Predictions of a model fitted to DFT for real and hypothetical materials.

## thorium tin telluride (ThSnTe₃) (Pnma)
ML-r2SCAN and r2SCAN+rVV10 results
electronic permittivity: 12.3

## Ac2O2Po (I4/mmm)
ML-r2SCAN results
electronic permittivity: 6.26